Estimates for ideal, clean interfaces

{"formula": "Pm-3m LaZn(110) on Cmc21 Ge2ON2(100)", "xc": "ML-estimated r²SCAN+rVV10", "remark": "this method failed a lab check: work of separation", "work of separation W_sep [J/m2]": 3.52}